Machine-learning estimates:

With ML-r²SCAN+rVV10, we obtain for cubic LuMg(110) on face-centered cubic Al(100) (remark: this method failed a lab check) an interface separation energy of 2.42 J m-2.
With ML-r²SCAN+rVV10, we obtain for monoclinic XeF3(10-1) on hexagonal MoS2(0001) (remark: this method failed a lab check) an interface separation energy of 0.16 J m-2.
Calculations on P-3m1 ZrS2(0001) on Fm-3m Cu(111), fit 2 with ML-r²SCAN+rVV10 (remark: this method failed a lab check) yield an interface separation energy of 1.22 J m-2.
Calculations on TiSi2(001) (Fddd) on cubic BaSe(100) with ML-r²SCAN+rVV10 (remark: this method failed a lab check) yield an interface separation energy of 0.80 J m-2.
Calculations on P63mc CdBr2(0001) on I-42d CaGeN2(100) with ML-r²SCAN+rVV10 (remark: this method failed a lab check) yield an interface separation energy of 0.28 J m-2.
With ML-r²SCAN+rVV10, we obtain for hexagonal NbN(10-11) on monoclinic ZnSiO3(100) (remark: this method failed a lab check) an interface separation energy of 2.78 J m-2.
With ML-r²SCAN+rVV10, we obtain for rhombohedral KLuS2(10-14) on cubic CdSe(110), fit 2 (remark: this method failed a lab check) an interface separation energy of 0.48 J m-2.
Calculations on R-3m Ba3P2O8(0001) on P63mc ZnO(11-20) with ML-r²SCAN+rVV10 (remark: this method failed a lab check) yield an interface separation energy of 0.66 J m-2.